Estimates from a network trained on simulations

Calculations on the (100) facet of Ra2InSnAs [#11] with ML-r2SCAN+rVV10 yield a workfunction of 2.80 eV.

With ML-r2SCAN, we obtain for the (131) facet of Ce3HfGe [#69] a workfunction of 3.14 eV.

With ML-r2SCAN, we obtain for the (103) facet of SrRh2Bi2 [#139] a workfunction of 3.79 eV.

Calculations on the (103) facet of InP [#123] with ML-r2SCAN+rVV10 yield a workfunction of 4.57 eV.

With ML-r2SCAN, we obtain for the (001) facet of NiCr3N2 [#129] a workfunction of 3.75 eV.

With ML-r2SCAN, we obtain for the (111) facet of Sr2RhAg [#38] a workfunction of 2.82 eV.

Calculations on the (201) facet of W2GaRh2 [#127] with ML-r2SCAN yield a workfunction of 4.76 eV.

With ML-r2SCAN, we obtain for the (20-21) facet of Dy2PdAg [#189] a workfunction of 3.30 eV.

With ML-r2SCAN, we obtain for the (211) facet of Co6OsRh [#200] a workfunction of 4.66 eV.

Calculations on the (100) facet of Nb3GaIr3Pt [#123] with ML-r2SCAN yield a workfunction of 4.44 eV.

Calculations on the (101) facet of Th2AlH4 [#140] with ML-r2SCAN yield a workfunction of 3.28 eV.

Calculations on the (11-20) facet of Zr15Al5Ni6Pt9 [#146] with ML-r2SCAN yield a workfunction of 3.79 eV.

With ML-PBEsol, we obtain for the (112) facet of Mo6GaB [#123] a workfunction of 4.49 eV.

With ML-r2SCAN, we obtain for the (11-20) facet of LiN3Ga [#160] a workfunction of 3.97 eV.

Calculations on the (100) facet of NaRh2P2 [#139] with ML-r2SCAN yield a workfunction of 4.11 eV.

Calculations on the (113) facet of LiTi4Ga2Ir4Rh [#123] with ML-r2SCAN yield a workfunction of 4.21 eV.